- Ba2MgS3 in Pnma: ML-r2SCAN+rVV10 effective mass of electrons 0.53 m₀
- Fe3CrGdK3O11 in C2/c, No. 15: ML-r2SCAN+U effective mass of electrons 3.8 m₀
- Ba2NI in R-3m, No. 166: ML-r2SCAN+rVV10 effective mass of electrons 0.52 m₀
- Cd2AgF5 in Cmcm, No. 63: ML-r²SCAN effective mass of electrons 0.46 m₀
- MgAg2F4 in Pbam, No. 55: ML-r²SCAN effective mass of electrons 0.53 m₀
- Cs5Sb2BiO in Cmc21, No. 36: ML-r2SCAN+rVV10 effective mass of electrons 0.39 m₀
- Al2CuSbO6 in P-1, No. 2: ML-r²SCAN effective mass of electrons 0.53 m₀
- AuGdO3 in Pnma, No. 62: ML-r²SCAN effective mass of electrons 1.95 m₀
- BaAl2ThO6 in P-1: ML-r²SCAN effective mass of electrons 0.85 m₀
- TlInB2O6 in R-3, No. 148: ML-r2SCAN+rVV10 effective mass of electrons 0.51 m₀
- ordered Ba0.375Sr0.625TiO3 in P4/mmm, No. 123: ML-r²SCAN effective mass of electrons 0.69 m₀
- Li3Y2TiS6 in C2/m: ML-r²SCAN effective mass of electrons 1.18 m₀